Surrogate-model predictions

* monoclinic HfO2, S substituting for O next to interstitial Fe: estimated HSE06 defect-pair binding energy for S_O(+2) + Fe_i(+2) → S_O–Fe_i(+4) -0.22 eV
* 3C-SiC (space group F-43m), Ge substituting for Si in the first coordination shell of interstitial F: estimated HSE06 binding energy (positive if they attract) (Fermi level at the conduction band's bottom) -0.02 eV